All values below are estimates from a machine-learned model of what the named method would give, not calculations or measurements. Some random noise has been added.

The segregation energy (best interface site versus semiconductor bulk, negative values favour pile-up) obtained with ML-r2SCAN for a substitutional Al atom at an interface site in the Y3Au2/Si(001) stack (remark: an idealized interface) is -1.4 eV.
The ML-r2SCAN value of the relaxed work of separation for NiAl(110)/TaN(11-20) (ε-TaN structure) with H impurities at 8.6e14 cm⁻² between film and substrate (remark: not checked against measurements) is about 0.52 J/m².
Using ML-HSE06, we find that the defect binding energy (pair and separate parts all uncharged, positive means bound) for the first-neighbour pair formed by Sb at a site normally held by Ge and the N_i defect in Ge (Fd-3m) is 0.86 eV.
For CuZn(110) on ζ-Fe2N-type Mo2C(111) with F impurities at 9.5e14 cm⁻² where the two meet (remark: this method has passed no lab check, and failed one on pairs that react), the separation energy per unit area (after relaxation, impurity kept on the side that minimizes the energy) expected from ML-r2SCAN+rVV10 is 1.0 J/m².
Density functional theory with ML-r2SCAN puts the interfacial segregation energy (energy at the preferred interface site, taking the semiconductor interior as zero) for the PdSn4 (relaxed from COD 1536196)/Si(110) heterointerface hosting Be occupying one Si site (remark: an idealized interface) at -0.9 eV.
